Q: What does ML-r2SCAN give for intermetallic Y8RuZn2 (20-1) in No. 12?
A: The workfunction is 3.04 eV.